Machine-learning estimates, not calculations

* SiC (space group F-43m), S_i in charge state -2, 3C: estimated r2SCAN activation energy for migration 1.88 eV